Calculated results with some random noise added

We ran approximate HSE06 on Nb occupying one Hf site and an empty Hf lattice site on neighbouring sites in monoclinic HfO2 (P21/c) (remark: Nb_Hf–v_Hf(-4) may not be converged; Nb_Hf–v_Hf(-5) may not be converged; Nb_Hf–v_Hf can rearrange into a lower defect; at or just beyond a band edge in HSE06) and found that its thermodynamic -4/-5 level above the valence band is 5.7 eV.